Rough figures, taken from calculations and perturbed at random

crystal, symmetry, system, method, remark, result
alpha-quartz GeO2, P3121, nearest-neighbor Hf_Ge–Va_Ge pair, approximate DFT-HSE06, the host may rearrange around Hf_Ge–v_Ge(+2); a lower state of Hf_Ge–v_Ge(+2) may be missing; v_Ge can rearrange into a lower defect, binding energy (> 0 is attractive) for Hf_Ge^{1+} + Va_Ge^{0} + h⁺ -> (Hf_Ge–Va_Ge)^{2+} 2.55 eV
2H-WS2, P63/mmc, Re on W's site next to a vacancy of W, approximate DFT-HSE06, the donor level of Re_W is probably too deep, binding energy (> 0 is attractive) for EF = Ev + Eg/2 1.08 eV
α-Al2O3, -, nearest-neighbor C_Al–Ga_Al pair, approximate DFT-HSE06, -, binding energy (> 0 is attractive) for neutral defects 0.16 eV
4H-SiC, -, nearest-neighbor B_C–Ge_Si pair, approximate DFT-HSE06, -, binding energy (> 0 is attractive) for B_C^{1-} + Ge_Si^{0} -> (B_C–Ge_Si)^{1-} 0.23 eV
baddeleyite-type HfO2, -, nearest-neighbor O_i–O_i pair, approximate DFT-HSE06, O_i–O_i(0) is lower with its parts further apart, binding energy (> 0 is attractive) for O_i^{0} + O_i^{0} -> (O_i–O_i)^{0} 0.13 eV
α-quartz SiO2, -, nearest-neighbor C_O–H_i pair, approximate DFT-HSE06, -, binding energy (> 0 is attractive) for C_O^{0} + H_i^{1+} -> (C_O–H_i)^{1+} 0.31 eV
Si2N2O, Cmc21, B on Si's site next to P on Si's site, approximate DFT-HSE06, -, binding energy (> 0 is attractive) for neutral defects 5.25 eV
alpha-SnO, P4/nmm, Ga on Sn's site next to Ga on Sn's site, approximate DFT-HSE06, -, binding energy (> 0 is attractive) for Ga_Sn^{0} + Ga_Sn^{0} -> (Ga_Sn–Ga_Sn)^{0} 1.04 eV
cubic ZnTe, -, nearest-neighbor P_Te–Va_Zn pair, approximate DFT-HSE06, P_Te–v_Zn can rearrange into a lower defect, binding energy (> 0 is attractive) for P_Te^{1-} + Va_Zn^{0} -> (P_Te–Va_Zn)^{1-} -0.25 eV
zinc-blende GaAs, F-43m, Cu on Ga's site next to Mg on Ga's site, approximate DFT-HSE06, -, binding energy (> 0 is attractive) for Cu_Ga^{1-} + Mg_Ga^{1-} -> (Cu_Ga–Mg_Ga)^{2-} -0.29 eV
ZrHfO4, Pc, "nearest-neighbor C_O–Ga_Hf pair, ordered mixed crystal", approximate DFT-HSE06, -, binding energy (> 0 is attractive) for C_O^{2-} + Ga_Hf^{1-} -> (C_O–Ga_Hf)^{3-} 0.21 eV
wurtzite BeO, P63mc, B on Be's site next to Li on Be's site, approximate DFT-HSE06, -, binding energy (> 0 is attractive) for B_Be^{1+} + Li_Be^{0} -> (B_Be–Li_Be)^{1+} 0.27 eV
B4 ZnO, -, nearest-neighbor Ga_Zn–Ga_Zn pair, approximate DFT-HSE06, -, binding energy (> 0 is attractive) for neutral defects -1.53 eV
diamond (C), -, nearest-neighbor C_i–H_i pair, approximate DFT-HSE06, -, binding energy (> 0 is attractive) for C_i^{0} + H_i^{0} -> (C_i–H_i)^{0} 4.14 eV
β-Si3N4, P63/m, P on Si's site next to a vacancy of Si, approximate DFT-HSE06, the host may rearrange around P_Si–v_Si(+1); P_Si–v_Si can rearrange into a lower defect; v_Si can rearrange into a lower defect, binding energy (> 0 is attractive) for P_Si^{1+} + Va_Si^{0} -> (P_Si–Va_Si)^{1+} 0.07 eV
cubic Y2O3, Ia-3, Al on Y's site next to Si on Y's site, approximate DFT-HSE06, some electrons of Al_Y–Si_Y(-2) may be the host's own, binding energy (> 0 is attractive) for Al_Y^{1-} + Si_Y^{1-} -> (Al_Y–Si_Y)^{2-} 0.04 eV
β-Ga2O3, C2/m, nearest-neighbor C_O–Mg_Ga pair, approximate DFT-HSE06, -, binding energy (> 0 is attractive) for C_O^{0} + Mg_Ga^{1-} -> (C_O–Mg_Ga)^{1-} -0.23 eV
ZrSiO4, I41/amd, nearest-neighbor La_Zr–P_Si pair, approximate DFT-HSE06, -, binding energy (> 0 is attractive) for EF = Ev + Eg/2 0.58 eV
2H-MoS2, -, nearest-neighbor O_S–Va_S pair, approximate DFT-HSE06, -, binding energy (> 0 is attractive) for O_S^{0} + Va_S^{0} -> (O_S–Va_S)^{0} -0.18 eV
bixbyite In2O3, Ia-3, Ga on In's site next to Sn on In's site, approximate DFT-HSE06, -, binding energy (> 0 is attractive) for Ga_In^{0} + Sn_In^{1+} -> (Ga_In–Sn_In)^{1+} 0.24 eV
hexagonal La2O3, -, nearest-neighbor Ge_La–Zr_La pair, approximate DFT-HSE06, Ge_La–Zr_La(0) has rearranged away from the named sites; the host may rearrange around Ge_La–Zr_La(0); a level of Zr_La(0) may be missing, binding energy (> 0 is attractive) for neutral defects 2.58 eV
wurtzite GaN, P63mc, nearest-neighbor Be_Ga–Ge_Ga pair, approximate DFT-HSE06, -, "binding energy (> 0 is attractive) for p-type limit, EF = Ev 0.44 eV"
HfSiO4, I41/amd, Al on Si's site next to P on Si's site, approximate DFT-HSE06, -, binding energy (> 0 is attractive) for Al_Si^{0} + P_Si^{1+} -> (Al_Si–P_Si)^{1+} -0.34 eV
m-ZrO2, -, nearest-neighbor F_O–Hf_Zr pair, approximate DFT-HSE06, -, binding energy (> 0 is attractive) for Fermi level at the host's own trapped hole's level 0.15 eV
rhombohedral LaAlO3, R-3c, Hf on Al's site next to N on O's site, approximate DFT-HSE06, -, binding energy (> 0 is attractive) for Hf_Al^{1+} + N_O^{1+} -> (Hf_Al–N_O)^{2+} -0.44 eV
c-Si, -, nearest-neighbor B_Si–C_Si pair, approximate DFT-HSE06, -, binding energy (> 0 is attractive) for neutral defects -0.79 eV
diamond-cubic Ge, -, nearest-neighbor S_Ge–Sb_Ge pair, approximate DFT-HSE06, -, binding energy (> 0 is attractive) for S_Ge^{0} + Sb_Ge^{1+} -> (S_Ge–Sb_Ge)^{1+} 0.55 eV
CaF2, Fm-3m, nearest-neighbor O_F–F_i pair, approximate DFT-HSE06, -, binding energy (> 0 is attractive) for O_F^{0} + F_i^{1-} -> (O_F–F_i)^{1-} 0.37 eV
InGaZnO4, P2/m, "N on O's site next to a vacancy of Zn, an ordered alloy", approximate DFT-HSE06, N_O–v_Zn(+3) can rearrange into a lower defect; the host may rearrange around N_O–v_Zn(+3); N_O–v_Zn can rearrange into a lower defect; N_O(+4) may not be converged, binding energy (> 0 is attractive) for N_O^{4+} + Va_Zn^{1-} -> (N_O–Va_Zn)^{3+} 5.53 eV
zinc-blende CdTe, -, nearest-neighbor Na_Cd–Va_Te pair, approximate DFT-HSE06, -, binding energy (> 0 is attractive) for Na_Cd^{1-} + Va_Te^{2+} -> (Na_Cd–Va_Te)^{1+} 0.98 eV